Estimates, from a fitted model

For each compound: ML-estimated Debye temperature [K]; ML-estimated thermal conductivity [W/(m K)]; ML-estimated atomic volume Ω [Å³]
SrSnS2O: 290 1.44 20.4
CeAuSc: 180 3.71 25.1
DyMgP: 360 9.6 21.2
Rb3Na6Sr2Mg4Sb7: 220 1.13 31.7
Bi0.7PdPb1.3: 150 14.8 24.1
Al0.92Eu0.08OBr: 260 3.72 20.4
Ti2AlB0.9N0.1: 620 26.6 13.79
TiGeMn2 (Fm-3m): 460 9.9 13.58
As0.59Sb0.41 (R-3m): 240 9.5 24.9
CoSiCu2: 410 36.2 11.45
NiAlP: 500 5.5 13.30
NbRh2Si2: 400 20.0 14.13
Pd2.7Au0.3In: 270 54 15.86
NbCoGe: 470 7.4 14.12
FePbSe: 170 2.02 21.7
LiTa4Co3O12: 460 2.66 10.90
RbGd3S5: 240 1.24 26.0
BaZnSb0.97P0.03F: 220 1.44 24.0
EuSBr: 200 1.71 26.6
Sm2Pd2Te: 190 9.3 23.8
GdNi2Ge9: 330 15.6 17.50
NiNb0.1Sb0.9S: 310 8.6 17.17
RbSrAsC2O6: 300 1.42 14.84
Ag0.91Cd0.09: 210 234 17.31